Crystal, Symmetry, Case, Method, Remark, Result
ZnCa3O4, I-43m, -, ML-HSE06, -, estimated bandgap 4.8 eV
AgMg(110)/corundum-type In2O3(11−20) interface, -, -, ML-r²SCAN+rVV10 with HSE06 band edges, -, barrier height Φ_Bn -0.6 eV
GaMnCrC, P-3m1, -, ML-r²SCAN, -, K_0 157 GPa
SnTi4Se8, P-3m1, -, ML-r²SCAN+rVV10, -, estimated bandgap 0.0 eV
amorphous Er0.6Ta0.4O1.9 on GaN, -, -, ML-r²SCAN with hybrid band edges, a learned potential made the glass; this method failed a lab check; 4f levels left out, conduction band offset ΔE_c (positive if lower in the semiconductor) 1.6 eV
film of tetragonal SnO2(100) on cubic SiGe(110), -, -, ML-r²SCAN+rVV10 with HSE06 band edges, -, valence band offset ΔE_v (positive if lower in the substrate) -3.3 eV
amorphous Si73Sc19Y8 oxynitride with 19% N, -, -, an ML model of a learned potential, -, mass density (ρ) 2.9 g/cc
Ni(001)/BaF2(111) interface, -, -, ML-r²SCAN+rVV10 with HSE06 band edges, -, barrier height Φ_Bn 3.2 eV
La2Sm3In2, C2/m, (001) surface, ML-r²SCAN, -, E_vac − E_F 3.0 eV
CuSm3SiS7, P6_3, -, ML-vdW-DF-cx, -, ΔH_f -1.7 eV/atom
LaTl2NaI6, C2, -, ML-HSE06, -, estimated bandgap 3.7 eV
praseodymium orthotantalate (PrTaO4), I-4m2, -, ML-r²SCAN, -, ΔH_f -3.4 eV/atom